Surrogate-model predictions

formula; symmetry; case; theory; migration barrier [eV]
fluorite-type cobalt disilicide; -; diffusion of the Al_Si-V_Si complex; ML-r2SCAN; 1.95
tetragonal tin(II) oxide; -; interstitial Ta (Taᵢ) diffusion, q=+2; estimated r2SCAN; 1.23
zinc-blende boron monoarsenide; -; interstitial Pd (Pdᵢ) diffusion, q=0; ML-r2SCAN; 1.13
diamond-cubic carbon; -; diffusion of the Mo_C-V_C complex, q=+1; ML-r2SCAN; 9.15
CdTe; F-43m; Sn migration by the vacancy mechanism, zinc-blende, on Cd's site, paired with a vacancy of Cd, charge 0; ML-HSE06; 1.54
gallium monoarsenide; -; diffusion of the W_Ga-V_Ga complex, q=-2; surrogate HSE06; 2.32
BeO; P63mc; S migration by the interstitial mechanism, wurtzite, charge -2; estimated HSE06; 2.3
polar orthorhombic hafnium(IV) oxide; -; interstitial Cd (Cdᵢ) diffusion, q=0; ML-HSE06; 1.43
bixbyite diindium trioxide; -; interstitial H (Hᵢ) diffusion, q=+1; ML-estimated HSE06; 0.89
4H-carborundum; -; interstitial Ti (Tiᵢ) diffusion, q=0; surrogate HSE06; 2.67
bixbyite scandium sesquioxide; -; interstitial Fe (Feᵢ) diffusion, q=+1; estimated r2SCAN; 0.96
bixbyite yttrium sesquioxide; -; interstitial vanadium diffusion, q=+5; surrogate r2SCAN; 1.88
GeO2; P42/mnm; Br migration by the interstitial mechanism, rutile, charge +3; ML-r2SCAN; 1.54
elemental rhodium; -; diffusion of the In_Rh-V_Rh complex; ML-r2SCAN; 2
zinc-blende ZnS; -; interstitial Sb (Sbᵢ) diffusion, q=+3; ML-r2SCAN; 1.25
rhombohedral lanthanum aluminium oxide; -; interstitial Pd (Pdᵢ) diffusion, q=+1; estimated HSE06; 1.71
TiO2; I41/amd; Sb migration by the vacancy mechanism, anatase, on Ti's site, paired with a vacancy of Ti, charge -3; ML-r2SCAN; 2.6
gallium(III) antimonide; -; interstitial B (Bᵢ) diffusion, q=-1; surrogate r2SCAN; 0.71
zinc telluride; -; interstitial Co (Coᵢ) diffusion, q=-1; ML-predicted r2SCAN; 0.57
θ-aluminum(III) oxide; -; interstitial Ga (Gaᵢ) diffusion, q=-1; ML-estimated r2SCAN; 0.42
Ga2O3; C2/m; Sc migration by the interstitial mechanism, β-phase, charge +3; surrogate r2SCAN; 0.89
monoclinic zirconium(IV) oxide; -; interstitial Na (Naᵢ) diffusion, q=+1; ML-predicted HSE06; 2.28
zinc monoselenide; -; interstitial Cr (Crᵢ) diffusion, q=+3; ML-predicted r2SCAN; 1.2
tetragonal strontium titanium trioxide; -; interstitial Ge (Geᵢ) diffusion, q=0; estimated HSE06; 1.07